ML-DFT-r2SCAN predicts that ScHf4MoSi4 (P4/m) has a spin polarisation at the Fermi level of 2 %.